Estimates, from a fitted model

For each compound: ML-estimated total thermal conductivity [W/(m K)]; ML-estimated bulk modulus [GPa]; ML-estimated enthalpy of formation [eV per atom]; ML-estimated volume per atom [Å³]
Si3Mg6As6P2 = 3.9, 62, -0.52, 22.3
Sr5In2O6 = 2.0, 74, -2.58, 18.21
K2MgNb6Cl18 = 1.5, 27.3, -1.67, 23.2
Na5YO4 = 4.7, 64, -2.13, 14.59
Yb3Sc5O12 = 5.2, 174, -3.89, 12.29
TiSiSe = 18, 74, -0.97, 16.48
lead(IV) sulfide = 1.5, 56, -0.36, 23.6
YRbSe2 = 2.4, 39.3, -2.00, 30.2
CsAgI2 = 0.26, 13.6, -1.07, 41.3
InSi2AgTe2Se4 = 0.57, 30.7, -0.42, 26.9
GeTe3Ir = 2.2, 45.0, -0.24, 25.9
Li0.99Cs0.01Br (Fm-3m) = 1.5, 25.6, -1.83, 21.3
CuCr0.8Sn1.2S4 = 1.2, 74, -0.62, 19.20
K2IBr3 = 0.55, 11.1, -1.35, 37.3
Ti3Ni3Sb4 = 4.6, 121, -0.59, 17.22
CdCoSb = 13, 91, -0.07, 19.23
Lu3CdF11 = 1.6, 96, -3.91, 12.39
KAsS2 = 1.5, 15.2, -0.73, 27.6
Cd0.98TeZn0.02 = 3.7, 41.3, -0.51, 33.1
NaHoSe2 = 2.7, 42.0, -1.92, 25.3
Ca0.3La0.7FeAs2 = 1.7, 80, -0.87, 20.1
LiY0.4Lu0.6F4 = 4.1, 85, -4.04, 11.75
InSi3N5 = 17, 192, -1.00, 11.35
NiS1.3Se0.7 = 4.3, 82, -0.40, 16.40